Compound & Symmetry & System & Functional & CBM effective mass [mₑ] \\
\hline
Sr2MnO4Cl & Pbcm & - & ML-r2SCAN+U & 4.9 \\
Rb3Zr2Cl9 & Cmc21 & - & ML-r2SCAN+U+rVV10 & 4.8 \\
CoSCl & C2/m & - & ML-r2SCAN+rVV10 & 1.04 \\
Cs2CoSe2 & Ibam & - & ML-r2SCAN+rVV10 & 8.7 \\
Na3Sr2SbO6 & P1 & - & ML-r²SCAN & 0.43 \\
Cs2Ce2TeS3 & P3m1 & - & ML-r2SCAN+rVV10 & 2.33 \\
LiCaAs & P-62m & - & ML-r²SCAN & 0.43 \\
CoVMnO6 & P-31c & - & ML-r2SCAN+U & 2.02 \\
RaCuSF & P4/nmm & - & ML-r²SCAN & 0.39 \\
Nb2TeSe3Cl4 & Pmma & - & ML-r2SCAN+rVV10 & 1.23 \\
Mg3Cd2O5 & P-1 & - & ML-r2SCAN+U & 0.30 \\
CsKBeBr4 & P21/m & - & ML-r2SCAN+rVV10 & 0.36 \\
Mn3ScO6 & C2 & - & ML-r²SCAN & 1.81 \\
Rb2Mg2Ge2O7 & P-3m1 & - & ML-r²SCAN & 0.40 \\
Fe2SbNO8 & P1 & - & ML-r2SCAN+U & 13.6 \\
C16H15BrCl3NO2 & P-1 & - & ML-r2SCAN+rVV10 & 7.5 \\
C13H9CrO4 & P4mm & - & ML-r2SCAN+rVV10 & 9.3 \\
rubidium auride & Cmcm & - & ML-r²SCAN & 0.31 \\
AgBi(SO4)2 & I-4 & - & ML-r²SCAN & 1.20 \\
C7H6CdBr2N2 & P21/c & - & ML-r2SCAN+rVV10 & 5.6 \\
CaLaMgTaO6 & P21/c & carriers: electrons & ML-HSE06 with spin-orbit coupling where it matters, over all directions & 1.96 \\
CoHF2 & P1 & - & ML-r2SCAN+U & 21.9 \\
C2H7ClN4S & P21/c & - & ML-r2SCAN+rVV10 & 4.9 \\
Ra5LaNb3O14 & Pmc21 & - & ML-r²SCAN & 1.30 \\
CaNi2RuO6 & R3 & - & ML-r2SCAN+U & 4.5 \\
silver zirconium phosphate & R-3c & - & ML-r²SCAN & 4.9 \\
RbAuThS3 & Cmcm & - & ML-r2SCAN+rVV10 & 1.06 \\
KBe2MoF8 & R-3 & - & ML-r2SCAN+U & 25.4 \\
Cs6O(SbO4)Cl & F-43m & - & ML-r2SCAN+rVV10 & 0.46 \\
CsAgCS3 & C2/m & - & ML-r2SCAN+rVV10 & 0.90 \\
Rb3PaSe4 & P2/c & - & ML-r²SCAN & 21.0 \\
In7Te10 & R32 & - & ML-r2SCAN+rVV10, without spin-orbit coupling, over all directions & 0.82 \\